None of the values below was calculated or measured; each is a machine-learned estimate of what the named method would yield. Some random noise has been added.

The predicted binding energy (separated minus paired, all defects neutral) for the Se-on-Si substitution and substitutional Cu on the Ge site on neighbouring sites in SiGe, ordered as zinc blende (the real alloy is random), using ML-estimated HSE06, is 2.0 eV.
The short answer is that the ML-estimated r2SCAN interfacial work of separation (both surfaces relaxed, impurity retained by the one that binds it more strongly) for the interface between Bi(0001) and Ga2O3(100) (β-gallia structure) containing H at 9.5 atoms per nm² (remark: not checked against measurements) is 0.1 J/m².
For the RuAl(110)/HfO2(210) (polar orthorhombic hafnia structure) boundary decorated with a sheet density of 4.4e14 F atoms per cm² (remark: not checked against measurements), the ML-estimated r2SCAN relaxed film-substrate work of separation is 0.93 J/m2.
The ML-estimated r2SCAN functional places the bulk-to-interface transfer energy (dopant energy at the best interface site minus that in the semiconductor) for the Zr interstitial at the interface that Si(001) forms with NiGe (MnP type) (remark: an idealized interface) at about -2.67 eV.
Density functional theory with ML-estimated HSE06 puts the trap binding energy (last interstitial only, all species neutral, positive if trapped) for the Mn_i defect trapped by a monovacancy with one Bi substituted in its first shell in silicon at about 2.64 eV.
ML-estimated HSE06 puts the pairwise binding energy for the first-neighbour pair formed by the Sb-on-Si substitution and Nb on the Ge sublattice in SiGe, ordered as zinc blende (the real alloy is random) (remark: all defects neutral) at about 1.45 eV.
Note that the ML-estimated r2SCAN interfacial segregation energy (energy at the preferred interface site, taking the semiconductor interior as zero) for an interface between TaSn2 and Si(001) containing a substitutional Sb atom (remark: an idealized interface) is -1.3 eV.
If ML-estimated r2SCAN is used for a substitutional Sb atom at the boundary between Si(111) and a film of Pt2Sn3 (remark: an idealized interface), the resulting segregation energy (negative when the best interface site is more stable than a site inside the semiconductor) is -0.7 eV.
ML-estimated r2SCAN puts the interfacial segregation energy for interstitial B at the junction of NiAl and Si(110) (remark: an idealized interface) at about -3.0 eV.
We report the ML-estimated r2SCAN+rVV10 relaxed work of separation for Ir(111)/rock salt-type TiN(110) with 7.9e14 atoms/cm² of F between film and substrate (remark: this method has passed no lab check, and failed one on pairs that react) as 0.5 J/m2.
For the Co_i defect trapped by a dopant-vacancy complex of composition In2V in Si (remark: all defects neutral), the incremental interstitial binding energy expected from ML-estimated HSE06 is 2.04 eV.
Method: ML-estimated HSE06; property: neutral-pair binding energy; structure: substitutional Li on the Ge site paired with substitutional Zn on the Ge site at nearest-neighbour distance in SiGe, ordered as zinc blende (the real alloy is random); value: about 0.85 eV.
[ML-estimated HSE06] The binding energy for La2O3 with the Bi-on-O substitution sitting right next to an extra Sc atom between lattice sites (remark: all defects neutral) is 3.43 eV.
